| crystal | symmetry | method | remark | result |
|---|---|---|---|---|
| Nb$_{3}$SeI$_{3}$Cl$_{4}$ | No. 156 | ML-r2SCAN+rVV10 | - | electron band mass 2.9 m₀ |
| Ba3Al2Te6 | R-3 | ML-PBE0 | - | electronic contribution to the dielectric constant 5.71 |
| amorphous Si$_{0.22}$Se$_{0.22}$Sb$_{0.2}$Te$_{0.2}$Ge$_{0.16}$ | - | ML-r2SCAN+D3 | a learned potential made the glass | form. energy -0.02 eV/atom |
| Fe$_{5}$Rh$_{5}$Si$_{6}$ | No. 38 | ML-DFT-r2SCAN | - | estimated energy gap 0.00 eV |